ML-r2SCAN gives Ti10Be3Si4Ni5 (I4/m) a cohesive energy Ec including the spin-orbit interaction of 5.05 eV per atom.